Estimates, from a fitted model

# ML-estimated atomic volume [Å³ per atom]; ML-estimated formation enthalpy [eV per atom]
Ca7La3O2: 30.8, -1.2
EuH2FO2: 10.24, -2.5
CsP2O5: 17.07, -2.5
CaCr2(PO5)2: 11.46, -2.6
Hg3SbBrO4: 18.17, -0.8
VTiSeH2F3O3: 12.89, -2.2
C2ClH4N2PtS2: 14.52, -0.12
Ca2ScTeO4F5: 13.46, -3.2
ordered Ca0.5Sr0.5AgSF: 18.12, -2.2
CeF6NaRb2: 18.18, -3.6
Cd4As2O3: 18.03, -0.9
Si7Ir5: 14.34, -0.59
Pr6Zn23C: 18.46, -0.35
La0.5Bi0.5Mn0.3Fe0.7O3.09: 12.44, -2.2
MnBP2HPbO9: 11.37, -2.2
Li9Ga3C12Br2O14: 13.13, -1.4
SrFe5As3: 15.73, -0.36
Li2Mo3S10: 21.4, -0.74
Ba0.76K0.24O2: 16.55, -1.9
KBa2P2HS8: 25.2, -1.2
TaGeRu: 15.17, -0.46
K2Se3Mo3O16: 15.12, -1.6
Ho2CuO4: 12.24, -3.0
SrP12Os4: 15.60, -0.60